Estimated by a model fitted to DFT

- ferroelectric orthorhombic HfO2, Si_O-Y_Hf associate: ML-estimated DFT-HSE06 association energy for Fermi energy at mid-gap (positive if bound) 0.47 eV